Output of a DFT surrogate for possibly hypothetical materials

Crystal, Space group, Case, Functional, Remark, Result
In7GaAs8, F-43m, -, ML-r2SCAN+rVV10, -, vibrational zero-point energy 27.8 meV atom⁻¹
amorphous Ta42Ti39Hf19 oxide, -, -, ML-r2SCAN+rVV10, a learned potential made the glass, average bond length d_avg 1.984 Å
monoclinic Au₇In₂Al₂, "C2/m, No. 12", -, ML-r2SCAN meta-GGA, -, mean imaginary part of the interband dielectric function from 800 to 2500 nm 59.6
Sc3Fe2B3, Cmcm, -, ML-r2SCAN meta-GGA, -, phonon contribution to the Helmholtz free energy (T = 1000 K) -219 meV atom⁻¹
orthorhombic NiBiS₃, "Cmcm, No. 63", -, ML-r2SCAN+rVV10, -, colour parameter L* 71.7
orthorhombic Ca₃Sc₆Ti₂W₈, "Pmmm, No. 47", -, ML-r2SCAN meta-GGA, -, total DOS at the Fermi energy 0.90 per eV per atom
rhombohedral MgBeSeS, "R3m, No. 160", at 300 K, ML-r2SCAN meta-GGA, -, four-phonon share of heat-carrying phonon scattering in per cent 7.1
Zr2MoRuN4, Pmn21, -, ML-r2SCAN meta-GGA, -, ρ_calc 7.86 g cm⁻³